Co4Zn2OF11 (Ima2, #46) by ML-r2SCAN+U => hole effective mass m_p* 18.0 m_e
HfSc2Na2S6 (C2/m, #12) by ML-DFT-r2SCAN => hole effective mass m_p* 0.72 m_e
ErCrTeO6 (P-31c) by ML-r2SCAN+U => hole effective mass m_p* 7.0 m_e
Pt3PdMg4O12 (P-1, #2) by ML-DFT-r2SCAN => hole effective mass m_p* 2.92 m_e
EuSrH2I2 (P4mm, #99) by ML-r2SCAN+rVV10 => hole effective mass m_p* 43 m_e
C4H3N2O3PNi (Fdd2, #43) by ML-r2SCAN+rVV10 => hole effective mass m_p* 6.5 m_e
RaSi2S5 (I-42d, #122) by ML-DFT-r2SCAN => hole effective mass m_p* 2.65 m_e
NaGeSeS (P2/m, #10) by ML-DFT-r2SCAN => hole effective mass m_p* 1.02 m_e
Ba8Ga4HN9 (P2/c) by ML-DFT-r2SCAN => hole effective mass m_p* 3.3 m_e
AcYNa2F8 (Cm, #8) by ML-DFT-r2SCAN => hole effective mass m_p* 6.7 m_e
Sr3O2Se (Immm) by ML-r2SCAN+rVV10 => hole effective mass m_p* 0.98 m_e
C13H11ClCuLi3 (Cmc21, #36) by ML-r2SCAN+rVV10 => hole effective mass m_p* 8.3 m_e
Co2InLa6SbS14 (P63, #173) by ML-r2SCAN+rVV10 => hole effective mass m_p* 6.3 m_e
Ga3Ca4KN6 (Im-3m, #229) by ML-DFT-r2SCAN => hole effective mass m_p* 1.11 m_e
Rb2CsGeF7 (P4/mbm, #127) by ML-DFT-r2SCAN => hole effective mass m_p* 3.04 m_e
NpRb2GeP4O15 (P-1, #2) by ML-DFT-r2SCAN => hole effective mass m_p* 30.8 m_e